## monoclinic ZnPt6Mn5 in No. 12
ML-DFT-r2SCAN results
estimated electronic band gap: 0.00 eV

## Se2Ni2AuAl in Pm
ML-DFT-r2SCAN results
estimated electronic band gap: 0.00 eV

## orthorhombic Ir3Pd2Mn in No. 70
ML-DFT-r2SCAN results
estimated electronic band gap: 0.00 eV

## triclinic Ga3AlP4Se12S4 in No. 1
ML-r2SCAN+rVV10 results
estimated electronic band gap: 1.86 eV

## tetragonal AgCs3F4 in No. 139
ML-DFT-r2SCAN results
estimated electronic band gap: 3.10 eV

## tetragonal Sn2Au4K in No. 120
ML-DFT-r2SCAN results
estimated electronic band gap: 0.00 eV

## monoclinic Sn8PdCd15O32 in No. 12
ML-r2SCANh results
estimated electronic band gap: 0.98 eV

## rhombohedral HfGeF6 in No. 148
ML-DFT-r2SCAN results
estimated electronic band gap: 5.34 eV

## monoclinic Bi2Ga2Sr2RbF20 in No. 6
ML-DFT-r2SCAN results
estimated electronic band gap: 0.40 eV

## triclinic Al5LiSi4ON10 in No. 1
ML-DFT-r2SCAN results
estimated electronic band gap: 5.01 eV

## orthorhombic IrPdFe3 in No. 63
ML-DFT-r2SCAN results
estimated electronic band gap: 0.00 eV

## rhombohedral CdCs2GeO4 in No. 146
ML-DFT-r2SCAN results
estimated electronic band gap: 3.11 eV